# Learned estimates of DFT results for known or invented materials (not calculations)

Crystal & Symmetry & Theory & Estimated band gap [eV] \\
\hline
Ni24NbSe50 & P-3m1 & ML-r2SCAN+rVV10 & 0.00 \\